Rough figures, taken from calculations and perturbed at random.

Approximate r2SCAN | diffusion of the Ga_Ru-Vac_Ru complex in Ru (#194, hcp) | solute-vacancy binding energy (positive = attractive) | 0.3 eV
Estimated work of separation W_sep without relaxation for the a-ZrO₂/crystalline TiAlN₂ interface (remark: a learned potential made the glass) (approximate r2SCAN): about 2.4 J m-2.
The approximate HSE06 dopant energy in bulk Al₀.₅Ga₀.₅As relative to bulk GaAs for interfacial Fe occupying Al or Ga lattice sites in the Al₀.₅Ga₀.₅As/GaAs(001) heterostructure (impurity sheet density 1.56×10¹⁴ cm⁻²) is 0.13 eV.
Modelling Ti₂AlN (0001)/ScPd₃ (100) with approximate r2SCAN+rVV10, one finds that the W_sep is about 4.7 J m-2.
Applied to an interstitial H atom at the Si₀.₅Ge₀.₅-on-Si(111) interface (impurity sheet density 1.95×10¹⁴ cm⁻²) (remark: the alloy is an ordered stand-in), approximate r2SCAN gives the interfacial segregation energy relative to bulk Si₀.₅Ge₀.₅ as about 0.0 eV.
The pair binding energy (energy cost of separating the pair) for neutral pair from neutral constituents obtained with approximate HSE06 for Cl on O's site next to S on O's site in β-Ga2O3 (C2/m) is about -0.1 eV.
The approximate HSE06 prediction for the pair binding energy (energy cost of separating the pair) for Fermi level at the conduction band minimum of a F–F defect pair (Fᵢ–Fᵢ) in InGaZnO₄ (indium gallium zinc oxide) (#10, modeled as an ordered alloy) (remark: F_i can rearrange into a lower defect) is 0.72 eV.
The valence band step from AlAs₀.₁₂₅P₀.₈₇₅ to AlAs obtained with approximate HSE06 + spin-orbit coupling for AlAs/AlAs0.125P0.875 on GaAs(001) is 0.32 eV.
For the shift in the Schottky barrier for electrons of the carbon impurity in a cavity of the amorphous Ti₀.₅₀Ge₀.₅₀ overlayer at its contact with the germanium substrate (site 1, neighbouring 3 Ti and 1 Ge, sample 2), approximate HSE06 + spin-orbit coupling yields about 0.0 eV.
The value we adopt for the approximate r2SCAN (Ansatz, on VASP's structure) ΔE_seg (bulk reference) of Al_Si at the a-Ti₀.₅₀(Si,Ge)0.50/Si₀.₅Ge₀.₅ contact (sample 3, plane 4, site 1, neighbours: 1 Ge, 3 Si) is about 0.07 eV.
System: a Mg–Ti defect pair (MgHf–TiHf) in HfO₂ (hafnium oxide) (#29); functional: approximate r2SCAN; (3−/2−) triple acceptor level above the valence band: 4.0 eV.
In approximate r2SCAN, the (2−/0) transition level above the valence band associated with a Ca–Hf defect pair (CaZr–HfZr) in baddeleyite (ZrO₂) (remark: the host may rearrange around Ca_Zr–Hf_Zr(0)) is 0.11 eV.
The approximate r2SCAN+rVV10 with HSE06 band edges data give the hole barrier height for the Sn (100)/TbNiSb (110) interface (remark: this method failed a lab check: a barrier's change between two metals on one substrate; 4f levels left out) as -0.21 eV.
